Machine-learning estimates:

Calculations on glassy Ga48Te42S10 with ML-r²SCAN+rVV10 (remark: a learned potential made the glass) yield a mass density of 5.1 g/cm^3.
Calculations on glassy Zr21Ge66As13 with ML-r²SCAN+rVV10 (remark: a learned potential made the glass) yield a mass density of 6.0 g/cm^3.
With ML-r2SCAN, we obtain for non-crystalline Fe77B18P5 (remark: a learned potential made the glass) a mass density of 7.2 g/cm^3.
With ML-r²SCAN+rVV10, we obtain for amorphous Ge66Hf23Si11 oxynitride with 50% N (remark: a learned potential made the glass) a mass density of 5.8 g/cm^3.
With ML-r²SCAN+rVV10, we obtain for glassy 74.2HfO2·20.1Al2O3·5.7Nb2O5 (remark: a learned potential made the glass) a mass density of 7.4 g/cm^3.
Calculations on non-crystalline Fe50Ni22Nb16B12 with ML-r2SCAN (remark: a learned potential made the glass) yield a mass density of 8.0 g/cm^3.
Calculations on glassy 78ZrO2·15.9P2O5·6.1Al2O3 with ML-r²SCAN+rVV10 (remark: a learned potential made the glass) yield a mass density of 4.4 g/cm^3.
Calculations on glassy 80.9SiO2·8.4In2O3·3.9Ga2O3·6.7SnO2 with ML-r²SCAN+rVV10 (remark: a learned potential made the glass) yield a mass density of 3.2 g/cm^3.
Calculations on glassy Si0.8Mg0.2O1.179N0.414 with ML-r²SCAN+rVV10 (remark: a learned potential made the glass) yield a mass density of 2.7 g/cm^3.
With ML-r²SCAN+rVV10, we obtain for amorphous Bi57La40Hf3 oxide (remark: a learned potential made the glass) a mass density of 7.4 g/cm^3.
With ML-r²SCAN+rVV10, we obtain for glassy Ge13Si23Sb58S6 (remark: a learned potential made the glass) a mass density of 5.2 g/cm^3.
Calculations on glassy Si7Te68Se25 with ML-r²SCAN+rVV10 (remark: a learned potential made the glass) yield a mass density of 5.2 g/cm^3.
With ML-r²SCAN+rVV10, we obtain for glassy Al0.56Si0.44O0.951N0.512 (remark: a learned potential made the glass) a mass density of 2.9 g/cm^3.
With ML-r²SCAN+rVV10, we obtain for glassy 41Ta2O5·50.7TiO2·8.2Al2O3 (remark: a learned potential made the glass) a mass density of 6.2 g/cm^3.
With ML-r²SCAN+rVV10, we obtain for glassy Ge0.6Ga0.4O0.826N0.649 (remark: a learned potential made the glass) a mass density of 4.9 g/cm^3.
With ML-r²SCAN+rVV10, we obtain for amorphous Si67P13Ca11Y9 oxide (remark: a learned potential made the glass) a mass density of 2.6 g/cm^3.
With ML-r²SCAN+rVV10, we obtain for glassy 53.9TiO2·42.5SrO·3.6Y2O3 (remark: a learned potential made the glass) a mass density of 4.2 g/cm^3.
Calculations on glassy 82SnO2·7HfO2·7GeO2·4SiO2 with ML-r²SCAN+rVV10 (remark: a learned potential made the glass) yield a mass density of 6.5 g/cm^3.
With ML-r²SCAN+rVV10, we obtain for amorphous In35Sn22Al22Zr21 oxide (remark: a learned potential made the glass) a mass density of 5.8 g/cm^3.
With ML-r²SCAN+rVV10, we obtain for amorphous Al56Fe30Si14 oxide (remark: a learned potential made the glass) a mass density of 3.5 g/cm^3.
With ML-r²SCAN+rVV10, we obtain for glassy Si0.89B0.06Al0.05O1.667N0.185 (remark: a learned potential made the glass) a mass density of 2.3 g/cm^3.
With ML-r2SCAN, we obtain for non-crystalline Co77Y12Sr11 (remark: a learned potential made the glass) a mass density of 6.7 g/cm^3.
With ML-r²SCAN+rVV10, we obtain for amorphous Ga17Ba52Te18Se13 (remark: a learned potential made the glass) a mass density of 5.0 g/cm^3.
Calculations on glassy Si0.56Mg0.44O0.863N0.465 with ML-r²SCAN+rVV10 (remark: a learned potential made the glass) yield a mass density of 2.9 g/cm^3.
Calculations on amorphous Mo79Lu21 oxynitride with 34% N with ML-r²SCAN+rVV10 (remark: a learned potential made the glass) yield a mass density of 6.4 g/cm^3.
With ML-r²SCAN+rVV10, we obtain for amorphous Sn53Hf27Zn20 oxide (remark: a learned potential made the glass) a mass density of 7.3 g/cm^3.
Calculations on glassy 71.1SiO2·14.4ZnO·11.3ZrO2·3.1In2O3 with ML-r²SCAN+rVV10 (remark: a learned potential made the glass) yield a mass density of 3.1 g/cm^3.
With ML-r²SCAN+rVV10, we obtain for glassy 55.3SiO2·13.2P2O5·12.6Ga2O3·18.9PbO (remark: a learned potential made the glass) a mass density of 3.6 g/cm^3.
With ML-r²SCAN+rVV10, we obtain for glassy Ag10Ge41Se19S30 (remark: a learned potential made the glass) a mass density of 4.5 g/cm^3.
With ML-r²SCAN+rVV10, we obtain for glassy 64SrO·36BaO (remark: a learned potential made the glass) a mass density of 4.8 g/cm^3.
Calculations on non-crystalline Zr69Al31 with ML-r2SCAN (remark: a learned potential made the glass) yield a mass density of 5.6 g/cm^3.
Calculations on non-crystalline W81Pb19 with ML-r2SCAN (remark: a learned potential made the glass) yield a mass density of 15.6 g/cm^3.